Surrogate-model predictions

| Crystal | Theory | Work of separation [J/m²] |
|---|---|---|
| tetragonal SnO$_2$(110) on cubic CeO$_2$(110) | ML-predicted r2SCAN+rVV10 | 1.3 |
| monoclinic NbSb$_2$(20-1) on tetragonal MoO$_2$(100) | ML-predicted r2SCAN+rVV10 | 0.7 |
| bcc Nb(111) on cubic LaRh$_2$(111) | ML-predicted r2SCAN+rVV10 | 3.5 |
| cubic HoTl(110) on tetragonal Mo$_2$B(211) | ML-predicted r2SCAN+rVV10 | 3.1 |